Machine-learning estimates, not calculations

- Pm-3m SmRh(100) on P42/ncm AuI(001): ML-r²SCAN+rVV10 (remark: this method failed a lab check: work of separation) work of separation 1.55 J/m²
- Bi(0001) grown on Sr3GaN3(0001): ML-r²SCAN+rVV10 (remark: this method failed a lab check: work of separation) work of separation 0.59 J/m²
- Os(0001)/anti-CdI2-structured Nb2C(01−12) interface: ML-r²SCAN+rVV10 (remark: this method has passed no lab check, and failed one on pairs that react) work of separation 4.27 J/m²
- LiH(100) grown on K2SnCl6(100): ML-r²SCAN+rVV10 work of separation 0.17 J/m²
- RuGa2(001) grown on RbNdS2(10-14): ML-r²SCAN+rVV10 work of separation 0.87 J/m²
- CoB(001) grown on Ba3Nb2O8(01-12): ML-r²SCAN+rVV10 (remark: this method failed a lab check: work of separation) work of separation 0.97 J/m²
- R3m InSe(0001) on P-3m1 MgBr2(0001): ML-r²SCAN+rVV10 work of separation 0.23 J/m²
- Co2Si(001) grown on SrO(100): ML-r²SCAN+rVV10 (remark: this method failed a lab check: work of separation) work of separation 1.41 J/m²
- BaAg5(10-10) grown on Pt2Si(101): ML-r²SCAN+rVV10 work of separation 2.1 J/m²
- Cmc21 MoP2(010) on P63/mmc YSF(0001): ML-r²SCAN+rVV10 (remark: this method failed a lab check: work of separation) work of separation 0.4 J/m²
- NdHg(111) grown on VH2(111): ML-r²SCAN+rVV10 work of separation 2.03 J/m²
- NdSe(100) grown on As2O5(100): ML-r²SCAN+rVV10 (remark: this method failed a lab check: work of separation) work of separation 2.9 J/m²
- Co2FeAl(110) grown on SrTl(110): ML-r²SCAN+rVV10 work of separation 2.18 J/m²
- ScGe(010) grown on PtSn(10-10): ML-r²SCAN+rVV10 work of separation 1.93 J/m²
- F-43m BeTe(100) on Pm-3m CsPbCl3(100): ML-r²SCAN+rVV10 work of separation 0.98 J/m²
- Pmmn CuTe(001) on P63/mmc TaS2(0001): ML-r²SCAN+rVV10 work of separation 0.34 J/m²
- Cmcm Zr3AlN(010) on R-3m CuInO2(01-12): ML-r²SCAN+rVV10 (remark: this method failed a lab check: work of separation) work of separation 3.94 J/m²
- PdSb2(100) grown on HfC(100): ML-r²SCAN+rVV10 work of separation 1.35 J/m²
- P63/mmc Cr2AlC(0001) on P63/mmc BaAgSb(10-10): ML-r²SCAN+rVV10 (remark: this method failed a lab check: work of separation) work of separation 1.61 J/m²
- Zn(0001)/C40-structured NbSi2(11−21) interface: ML-r²SCAN+rVV10 (remark: this method has passed no lab check, and failed one on pairs that react) work of separation 2.24 J/m²
- Pm-3m VIr3(110) on Cmc21 SrBi2Ta2O9(100): ML-r²SCAN+rVV10 (remark: this method failed a lab check: work of separation) work of separation 2.74 J/m²
- MnSb(10-11) grown on Pt(110): ML-r²SCAN+rVV10 work of separation 3.74 J/m²
- Hf(10-11) grown on ZnO(0001)A: ML-r²SCAN+rVV10 (remark: this method failed a lab check: work of separation) work of separation 3.87 J/m²
- ZnPtF6(01-12) grown on TiO2(110) (P42/mnm): ML-r²SCAN+rVV10 work of separation 0.31 J/m²